Predictions of a model fitted to DFT for materials that may not exist (not simulated directly):

tetragonal SrSi₂AsH₇ (I4̄m2, tetragonal) / ML-r2SCAN / predicted lowest direct bandgap including spin-orbit interaction 3.06 eV